# Estimates from a network trained on simulations (not simulated directly)

With ML-r2SCAN with hybrid band edges, we obtain for amorphous AlErO3 on Si (remark: a learned potential made the glass; this method failed a lab check; 4f levels left out) an electron tunneling barrier of 1.71 eV.
With ML-r2SCAN with hybrid band edges, we obtain for an a-B0.9Al0.1O1.5/4H-SiC stack (remark: a learned potential made the glass; this method failed a lab check) an electron tunneling barrier of 3.34 eV.
With ML-r2SCAN with hybrid band edges, we obtain for an a-Rh0.8Zr0.2O1.6/GaAs stack (remark: a learned potential made the glass; this method failed a lab check) an electron tunneling barrier of 0.75 eV.
With ML-r2SCAN with hybrid band edges, we obtain for an a-Sm0.9Si0.1O1.55/GaN stack (remark: a learned potential made the glass; this method failed a lab check; 4f levels left out) an electron tunneling barrier of 1.58 eV.
Calculations on an a-La0.8Sm0.2O1.5/SiGe3 stack with ML-r2SCAN with hybrid band edges (remark: a learned potential made the glass; this method failed a lab check; 4f levels left out) yield an electron tunneling barrier of 2.39 eV.
Calculations on amorphous Ge0.5Si0.5O1.22N0.52 on GaN with ML-r2SCAN with hybrid band edges (remark: a learned potential made the glass; this method failed a lab check) yield an electron tunneling barrier of 1.84 eV.
Calculations on an a-ZrO1.45P0.36/1L-MoTe2 stack with ML-r2SCAN with hybrid band edges (remark: a learned potential made the glass; this method failed a lab check) yield an electron tunneling barrier of 1.17 eV.
With ML-r2SCAN with hybrid band edges, we obtain for an a-Y0.9Si0.1O1.55/InGaAs2 stack (remark: a learned potential made the glass; this method failed a lab check) an electron tunneling barrier of 2.80 eV.
With ML-r2SCAN with hybrid band edges, we obtain for amorphous Be1O0.61N0.26 on monolayer MoTe2 (remark: a learned potential made the glass; this method failed a lab check) an electron tunneling barrier of 3.13 eV.
With ML-r2SCAN with hybrid band edges, we obtain for an a-Tm0.6Ti0.4O0.38N0.88/1L-MoS2 stack (remark: a learned potential made the glass; this method failed a lab check; 4f levels left out) an electron tunneling barrier of 1.57 eV.
With ML-r2SCAN with hybrid band edges, we obtain for an a-Y0.6Zn0.4O1.3/GaN stack (remark: a learned potential made the glass; this method failed a lab check) an electron tunneling barrier of 0.60 eV.
Calculations on an a-Al2Si2O7/Ge stack with ML-r2SCAN with hybrid band edges (remark: a learned potential made the glass; this method failed a lab check) yield an electron tunneling barrier of 3.91 eV.
Calculations on an a-Nb0.7Al0.3O2.2/SiGe stack with ML-r2SCAN with hybrid band edges (remark: a learned potential made the glass; this method failed a lab check) yield an electron tunneling barrier of 0.67 eV.
With ML-r2SCAN with hybrid band edges, we obtain for an a-Ti0.6Hf0.4O1.71N0.19/GaN stack (remark: a learned potential made the glass; this method failed a lab check) an electron tunneling barrier of 0.67 eV.
With ML-r2SCAN with hybrid band edges, we obtain for an a-NdO1.29N0.14/InGaSb2 stack (remark: a learned potential made the glass; this method failed a lab check; 4f levels left out) an electron tunneling barrier of 2.31 eV.
With ML-r2SCAN with hybrid band edges, we obtain for amorphous Ti0.9Er0.1O1.67N0.19 on GaN (remark: a learned potential made the glass; this method failed a lab check; 4f levels left out) an electron tunneling barrier of 0.45 eV.
Calculations on amorphous Ti0.5Y0.5O1.07N0.46 on GaN with ML-r2SCAN with hybrid band edges (remark: a learned potential made the glass; this method failed a lab check) yield an electron tunneling barrier of 0.68 eV.
With ML-r2SCAN with hybrid band edges, we obtain for an a-GaO0.33N0.78/GaN stack (remark: a learned potential made the glass; this method failed a lab check) an electron tunneling barrier of 0.00 eV.
With ML-r2SCAN with hybrid band edges, we obtain for an a-B0.6Mg0.4O1.3/SiGe stack (remark: a learned potential made the glass; this method failed a lab check) an electron tunneling barrier of 3.16 eV.
With ML-r2SCAN with hybrid band edges, we obtain for amorphous Er0.6Y0.4O1.5 on GaN (remark: a learned potential made the glass; this method failed a lab check; 4f levels left out) an electron tunneling barrier of 1.31 eV.
Calculations on amorphous Si0.6Al0.4O1.8 on monolayer WS2 with ML-r2SCAN with hybrid band edges (remark: a learned potential made the glass; this method failed a lab check) yield an electron tunneling barrier of 2.34 eV.
With ML-r2SCAN with hybrid band edges, we obtain for an a-SiO1.22N0.52/GaN stack (remark: a learned potential made the glass; this method failed a lab check) an electron tunneling barrier of 3.37 eV.
Calculations on amorphous Ga0.8Fe0.2O1.29N0.14 on 4H-SiC with ML-r2SCAN with hybrid band edges (remark: a learned potential made the glass; this method failed a lab check) yield an electron tunneling barrier of -0.89 eV.
With ML-r2SCAN with hybrid band edges, we obtain for amorphous Y1O1.29N0.14 on Si (remark: a learned potential made the glass; this method failed a lab check) an electron tunneling barrier of 1.41 eV.